Rough figures, taken from calculations and perturbed at random.

Note on the Ge/Si(111) heterojunction with O incorporated interstitially at the interface (1.95×10¹⁴ cm⁻²): segregation energy (from the interior of Si) with approximate HSE is -0.01 eV.
Note that the approximate HSE binding energy (positive if they attract) (between neutral defects) for Vac$_{As}$-Sn$_{In}$ in CuAu-type InGaAs$_2$ (alloy in an ordered configuration) is about 0.30 eV.
Approximate HSE06 with spin–orbit coupling predicts the electron barrier from the first layer into the second for the InP$_{0.6875}$As$_{0.3125}$–Cd$_{0.9375}$Hg$_{0.0625}$S heterointerface, pseudomorphic on InP(110) (remark: this method failed a lab check: barrier for electrons) to be -0.30 eV.
The valence offset (film less substrate) that approximate r²SCAN+rVV10 with HSE06 band edges assigns to barium magnesium tungstate (110) deposited on CsS(011) is about -2.00 eV.
Based on approximate r²SCAN (Ansatz, unrelaxed), the segregation energy from the bulk for a-Ti$_{0.33}$Si$_{0.67}$/Si (contact sample 2, dopant: B_Si, plane 3, site 1, NN: 4 Si) is estimated at -0.48 eV.
The approximate HSE06 with spin–orbit coupling number for the hole barrier from the first layer into the second of the Ga$_{0.4375}$In$_{0.5625}$Sb–Al$_{0.0625}$In$_{0.9375}$Sb heterointerface, pseudomorphic on InAs$_{0.0625}$Sb$_{0.9375}$(001) (remark: a layer has next to no gap) is 0.3 eV.
Within the approximate r²SCAN+rVV10 with HSE06 band edges approximation, the hole barrier for Pm-3n Mo3Ga(100) on P42/mnm MnF2(100) (remark: this method failed a lab check: a barrier's change between two metals on one substrate) takes the value 2.58 eV.
Entry for strontium pyrotantalate (010) deposited on NaTlO$_2$(10$\bar{1}$4): approximate r²SCAN+rVV10 with HSE06 band edges conduction offset (film less substrate) = about 1.14 eV.
Next is P42/mnm MgF2(110) on Fd-3m Ag2MoO4(110), where approximate r²SCAN+rVV10 with HSE06 band edges puts the conduction offset (film less substrate) at 2.32 eV.
Approximate r²SCAN puts the segregation energy (from the interior of Si) for Al incorporated on Ge or Si sites at the boundary between the Si$_{0.5}$Ge$_{0.5}$ layer and the underlying Si(111) (1.95×10¹⁴ cm⁻²) (remark: the alloy is an ordered stand-in) at about -0.3 eV.
